Al0.1875Ga0.8125Sb/In0.3125Al0.6875As0.875P0.125 on GaSb(001)
functional: ML-HSE06 + SOC
remark: this method failed a lab check
conduction band discontinuity ΔEc (positive if higher in the second layer): -0.20 eV

In0.5625Ga0.4375P/Al0.9375Ga0.0625As on Ge(110)
functional: ML-HSE06 + SOC
remark: this method failed a lab check
conduction band discontinuity ΔEc (positive if higher in the second layer): 0.01 eV